# Learned estimates of DFT results for real and hypothetical materials

When Ra3EuI4F4 in P4mm, No. 99 is calculated with ML-HSE06, the predicted minimum direct band gap is 3.4 eV.
We ran ML-r2SCAN+rVV10 on BNF6 in Cm, No. 8 and found that its predicted minimum direct band gap is 6.2 eV.
We ran ML-HSE06 on AuTeO4F in P2_1/c, No. 14 and found that its predicted minimum direct band gap is 3.1 eV.
We ran ML-HSE06 on ZnGaAlSe3O in P1, No. 1 and found that its predicted minimum direct band gap is 2.9 eV.
When GaGe4Te6As in P222_1, No. 17 is calculated with ML-HSE06, the predicted minimum direct band gap is 1.0 eV.
When Rb2TiH6 in Fm-3m, No. 225 is calculated with ML-r2SCAN+U+rVV10, the predicted minimum direct band gap is 2.9 eV.
We ran ML-HSEsol on HgAuTeF in P2_1/m, No. 11 and found that its predicted minimum direct band gap is 1.4 eV.
When Cs2Li5Tl12Br3O11 in Cm, No. 8 is calculated with ML-HSE06, the predicted minimum direct band gap is 2.3 eV.
We ran ML-r2SCANh on C17H11NO4 in P-1, No. 2 and found that its predicted minimum direct band gap is 2.9 eV.
When Rb3Nb5O14 in P31m, No. 157 is calculated with ML-r²SCAN, the predicted minimum direct band gap is 3.1 eV.
When Ga2V3(PO4)6 in P-1, No. 2 is calculated with ML-r2SCAN+U, the predicted minimum direct band gap is 0.5 eV.
When Cs2RbAl3Si6As12 in R3m, No. 160 is calculated with ML-r²SCAN, the predicted minimum direct band gap is 1.0 eV.
We ran ML-r²SCAN on KLi3Pa4O12 in Im-3, No. 204 and found that its predicted minimum direct band gap is 3.5 eV.
When triclinic MoO3·H2O is calculated with ML-HSE06, the predicted minimum direct band gap is 4.6 eV.
We ran ML-HSE06 on C12H12N6O2 in P2_1/c, No. 14 and found that its predicted minimum direct band gap is 4.0 eV.
We ran ML-HSE06 on Na4LiF5 in P3m1, No. 156 and found that its predicted minimum direct band gap is 8.0 eV.
When SrCuO2(O2) in P-1, No. 2 is calculated with ML-r2SCAN+U, the predicted minimum direct band gap is 1.2 eV.
We ran ML-r²SCAN on Li3IrF6 in P2_1/c, No. 14 and found that its predicted minimum direct band gap is 3.1 eV.
We ran ML-HSE06 on DyNiSb in F-43m, No. 216 (remark: 4f levels left out) and found that its predicted minimum direct band gap is 1.6 eV.
We ran ML-r2SCAN+rVV10 on ZnP2 in I-42d, No. 122 and found that its predicted minimum direct band gap is 1.6 eV.
When Cl2Se in Imm2, No. 44 is calculated with ML-HSE06, the predicted minimum direct band gap is 2.9 eV.
When (NO)(SO3F) in C222_1, No. 20 is calculated with ML-HSE06, the predicted minimum direct band gap is 3.9 eV.
We ran ML-r2SCAN+rVV10 on BaCaIn2Cl6 in R3, No. 146 and found that its predicted minimum direct band gap is 3.9 eV.
We ran ML-HSE06 on YMgAuO3 in Pm, No. 6 and found that its predicted minimum direct band gap is 3.4 eV.